amorphous SiO2/HfO2 with an oxide layer of 75% B and 25% Gd by ML-DFT-r2SCAN (remark: a learned potential made the glass; this method failed a lab check; the HfO2 is largely crystalline) => threshold shift -0.263 V